a-In₀.₆₇Al₀.₂₈Ga₀.₀₅O₁.₅ by ML-r²SCAN (remark: a learned potential made the glass) → static relative permittivity ε_r 13.9
Al5Zn6NiAs3S9 (P42/mnm) by ML-r²SCAN → electron effective mass 1.34 m_e